These calculated values have been blurred a little, so none is exact

Crystal	Space group	System	Theory	Remark	Result
silicon	-	Sn replacing a Si atom paired with a Te atom occupying a Si site	approximate HSE06	-	binding energy for Sn_Si(0) + Te_Si(0) → Sn_Si–Te_Si(0) 0.1 eV
hexagonal La2O3	-	nearest-neighbor pair of a V_La vacancy and a Ge atom occupying a La site	approximate HSE06	the host may rearrange around Ge_La–v_La(+1); Ge_La–v_La can rearrange into a lower defect; the host may rearrange around v_La(0)	binding energy of the complex formed via Ge_La(+1) + v_La(0) → Ge_La–v_La(+1) 0.21 eV
Cu2O	Pn-3m	interstitially diffusing Ni in the +1 charge state, cuprite, unpaired electrons: 1	approximate HSE06	-	migration barrier (in all three dimensions) 0.96 eV
wurtzite GaN	P63mc	Sn on the Ga sublattice and one Li atom in place of a host Ga atom on neighbouring sites	approximate HSE06	-	binding energy of the complex formed via Li_Ga(-1) + Sn_Ga(+1) → Li_Ga–Sn_Ga(0) 0.57 eV
bulk 2H-WS2	-	complex of oxygen substituting for sulfur and a V_S vacancy	approximate HSE06	-	binding energy of the neutral pair 0.72 eV
α-quartz SiO2	-	P_Si-S_O pair	approximate HSE06	S_O(+2) may not be converged; the host may rearrange around S_O(+2)	complex binding energy with E_F at the valence band's top -1.52 eV
zinc-blende GaAs	-	Sc on the Ga site paired with a Ga vacancy in charge state -3	approximate r2SCAN	-	migration barrier (in all three dimensions) 2.32 eV
monoclinic HfO2	-	W on Hf's site next to interstitial O	approximate HSE06	W_Hf–O_i(+2) is lower with its parts further apart	fixed-charge binding energy (q = +2) -0.33 eV